Predictions of a model fitted to DFT for materials that may not exist (not calculations)

ML-r2SCAN gives the Co₂Ni₉SbP₁₀ (100) surface (P2₁2₁2) an energy of oxygen adsorption with the regularized-restored SCAN (r²SCAN) functional of 0.01 eV.
an ML model of the study of adsorption in HSE06 (starting from r2SCAN's structures) gives the (11-20) surface of CaSc3Mg2 (P-6m2) a HSE06 adsorption energy of OH of -2.65 eV.
an ML model of the study of adsorption in HSE06+D4 (starting from r2SCAN+rVV10's structures) gives the HfZr₄C (100) surface (C2/c) an adsorption energy E_ads of CO calculated using HSE06 with the D4 dispersion correction of -3.88 eV.
ML-RPBE gives the RbAuPSe₂S (001) surface (P1̄) a DFT-RPBE adsorption energy E_ads of H of 1.08 eV.
ML-RPBE predicts that the (100) surface of Bi2AsSeS2 (Ccce) has a DFT-RPBE adsorption energy E_ads of N of 1.93 eV.
ML-RPBE gives the CuGa₂Te₄ (110) surface (I4̄) a DFT-RPBE adsorption energy E_ads of O of 1.30 eV.
an ML model of the study of adsorption in HSE06+D4 (starting from r2SCAN's structures) predicts that the Mg₃In₂Ga (110) surface (Cmmm) has an adsorption energy of hydrogen from HSE06 with the D4 dispersion correction of -0.04 eV.
ML-RPBE gives the (010) surface of La2Ni2Hg (Cmmm) a CO adsorption energy (RPBE) of -1.57 eV.
an ML model of the study of adsorption in HSE06 (starting from r2SCAN's structures) predicts that the (100) surface of AlTi3N4 (Pm-3m) has a HSE06 adsorption energy of OH of -1.53 eV.
ML-RPBE predicts that the (100) surface of Pd3AgSe (Pa-3) has a DFT-RPBE adsorption energy E_ads of H of -0.16 eV.
an ML model of the study of adsorption in HSE06+D4 (starting from r2SCAN's structures) predicts that the Hf₂ZrSnN (010) surface (Cmcm) has an adsorption energy of carbon from HSE06 with the D4 dispersion correction of 0.96 eV.
ML-RPBE gives the Fe₄In₅ (301) surface (I4/mmm) a DFT-RPBE adsorption energy E_ads of H of -0.34 eV.
an ML model of the study of adsorption in HSE06 (starting from r2SCAN's structures) gives the Sc₄Al₃Ge (110) surface (Pmm2) a HSE06 adsorption energy of CO of -1.97 eV.
ML-RPBE predicts that the SiRh₂Cu (111) surface (P4/mmm) has a CH₃ adsorption energy (RPBE) of 0.80 eV.
ML-RPBE gives the Zr₈N₈HI₈ (102) surface (Pmm2) a DFT-RPBE adsorption energy E_ads of H of -0.16 eV.
an ML model of the study of adsorption in HSE06+D4 (starting from r2SCAN's structures) gives the ScHf₃Pt₄Ge₄ (110) surface (P4̄3m) an adsorption energy E_ads of OH calculated using HSE06 with the D4 dispersion correction of -2.13 eV.